Surrogate-model predictions (not simulated directly).

Formula  Space group  Case  Functional  Remark  Transition level above valence band (+1/0) [eV]
HgCd2Se3  Cc  In on Cd's site  ML-r²SCAN+rVV10 with HSE06 band edges  further charges may be stable  0.9
monoclinic Rb2MoS4  C2/m  interstitial S  ML-r²SCAN with HSE06 band edges  further charges may be stable  0.3
triclinic K2Au2SnS4  P-1  Sb-on-Sn substitution  ML-r²SCAN+rVV10 with HSE06 band edges  further charges may be stable  1.5
monoclinic HfO2  P21/c  Nb-on-Hf substitution  ML-PBE0  further charges may be stable  3.9
K2CO3  Cmcm  O vacancy  ML-r²SCAN with HSE06 band edges  further charges may be stable  2.3
AgVO3  R-3  interstitial H  ML-hybrid DFT (HSE06)  further charges may be stable  1.5
triclinic SrZnTa2O7  P-1  interstitial Sr  ML-r²SCAN with HSE06 band edges  further charges may be stable  4.6
monoclinic SiTe3  Cc  interstitial Si  ML-hybrid DFT (HSE06)  further charges may be stable  0.8
trigonal BaCa(TiS3)2  P321  interstitial S  ML-hybrid DFT (HSE06)  further charges may be stable  0.4
ZnSb2O6  P42/mnm  Al on Zn's site  ML-hybrid DFT (HSE06)  further charges may be stable  2.8
CdZnO2  Pna21  Y on Cd's site  ML-hybrid DFT (HSE06)  further charges may be stable  1.6
orthorhombic SrY2O4  Cmcm  N-on-O substitution  ML-hybrid DFT (HSE06)  further charges may be stable  1.0